Approximate values: calculated results with some random noise added.

In the approximate r2SCAN description of N in place of Ge or Si at the interface of Si0.75Ge0.25 on Si(001) (0.84×10¹⁴ per cm²) (remark: another sort of site lies lower; the alloy is an ordered stand-in; a nearly equal site gives another shift), the segregation energy relative to bulk silicon is about -0.10 eV.
Turning to aluminum sitting on gallium or indium sites where the In0.5Ga0.5As layer meets the underlying InP(001) (1.43·10¹⁴ at./cm²), the approximate HSE06 energy change on moving the impurity from the main interface site to the Ga site in the bulk of In0.5Ga0.5As amounts to 0.20 eV.
For reference, the approximate r²SCAN+rVV10 with HSE06 band edges valence band offset (Ca3Ti2O7 relative to CaGeN2) for the Ruddlesden-Popper Ca3Ti2O7(100)/chalcopyrite CaGeN2(001) interface is -1.44 eV.
Property: metastable (2-/-) thermodynamic transition level below the conduction band edge; system: the complex formed by B substituting for Si and P substituting for Si in α-quartz SiO2 (remark: the host may rearrange around B_Si–P_Si(-2)); approximate HSE06 value: about 2.0 eV.
The approximate r2SCAN value of the maximum E_saddle among steps that move the dopant for migration of the Sn_W–v_W pair in bcc W is about 0.8 eV.
For Rh Σ11(113) with O_i at GB site 1, the average segregation energy per defect at the approximate r²SCAN (VASP, on a learned potential's structure, coarse mesh) level of theory is -1.2 eV.
Density functional theory with approximate r²SCAN+rVV10 with HSE06 band edges puts the valence band offset (MoS2 relative to SnS) for SnS on MoS2 (remark: this method failed a lab check: barrier for holes) at about -1.25 eV.
Evaluating the valence band offset (WSe2 relative to GaS) for the GaS/WSe2 vdW heterojunction (remark: this method failed a lab check: barrier for holes) with approximate r²SCAN+rVV10 with HSE06 band edges gives 1.1 eV.
Based on approximate r²SCAN+rVV10 with HSE06 band edges, the valence band offset (TiNBr relative to GeSe) for GeSe on TiNBr (remark: unreliable, as it has next to no gap; this method failed a lab check: barrier for holes) is estimated at -1.11 eV.
Property: conduction band offset (RuTe2 relative to ZnSnSb2); system: the pyrite-type RuTe2(100)/chalcopyrite ZnSnSb2(100) interface; approximate r²SCAN+rVV10 with HSE06 band edges value: -0.96 eV.
When migration of the In_Ag–v_Ag pair in fcc Ag is treated with approximate r2SCAN, the Ea for diffusion is about 1.63 eV.
Result for sulfur substituted for nitrogen at the interface of AlN grown on GaN(0001) (2.85·10¹⁴ at./cm²), approximate r2SCAN level, partitioning energy (bulk AlN minus bulk GaN): 0.69 eV.
The predicted electron Schottky barrier shift ΔφBn for the Sb-on-Ge defect in atomic layer 4 (site 3, next to 1 Ge and 3 Si atoms) of the Si0.5Ge0.5/amorphous Ti0.50(Si,Ge)0.50 junction, sample 6, using approximate r²SCAN (VASP, relaxed, k points: 4, spin orbit: False), is -0.64 eV.
Modelling the complex formed by Hf substituting for Al and N substituting for O in rhombohedral perovskite AlLaO3 with approximate HSE06, one finds that the metastable (0/+) thermodynamic transition level below the conduction band edge is 4.1 eV.
If you need the total energy with the impurity replacing Ge in the first atomic layer of Si0.5Ge0.5 minus that with it at the main interface site for thallium replacing germanium or silicon at the interface of Si0.5Ge0.5 grown on (001)-oriented germanium (1.55·10¹⁴ at./cm²) (remark: the alloy is an ordered stand-in), approximate r2SCAN gives about 0.1 eV.
The value we adopt for the approximate HSE06 + spin-orbit coupling valence band offset (CdSe0.0625Te0.9375 relative to Cd0.6875Mg0.3125S0.1875Te0.8125) of the CdSe0.0625Te0.9375/Cd0.6875Mg0.3125S0.1875Te0.8125 heterojunction, pseudomorphic on CdTe(110) is 0.29 eV.
In this work, the conduction band offset (CdPSe3 relative to ZrNI) for the CdPSe3/ZrNI vdW heterojunction at the approximate r²SCAN+rVV10 with HSE06 band edges level is about 0.33 eV.
Result for the CaI2/InOBr vdW heterojunction (remark: this method failed a lab check: barrier for holes), approximate r²SCAN+rVV10 with HSE06 band edges level, valence band offset (InOBr relative to CaI2): -1.38 eV.
